Estimates, from a fitted model

# ML-estimated Young's modulus [GPa]; ML-estimated hardness [GPa]; ML-estimated melting point [kelvin]; ML-estimated Debye temperature [K]; ML-estimated volume per atom [Å³]
TlYbLa3 is 44.9 0.87 1161 144 35
Li2CuF4 is 78 2.80 964 456 10.3
CaBiCSe is 51 2.30 1179 180 24
HfZr4C4N is 425 24.8 3514 636 12.8
Er3.1CoMg1.9 is 67 2.55 1035 220 24
K2Si3HgSe8 is 27.8 1.50 885 171 28
Ag2In0.1Ge0.9Te3 (Imm2) is 29.8 1.29 803 143 30
Hf0.25Ta0.75C0.94 is 498 18.9 4038 579 11.3
Nb0.3Mn2.7 is 195 7.5 1608 428 13.0
Ti4Ni3CaO12 is 265 11.1 1922 658 10.1
Ge2TmPd2 is 101 3.46 1579 259 17.7
Sb2BS is 75 3.95 1051 272 21
Na3O60 is 17.1 1.22 283 244 14.0
TiTe1.5Se0.5 is 51 1.38 1376 199 25
Ba2YbNbAs4O12 is 76 4.55 1357 306 16.0
In0.97Si0.03 is 20.8 0.407 397 121 26
VFe2B4 is 406 17.6 2100 838 8.1
InKO2 is 136 3.61 1837 415 14.3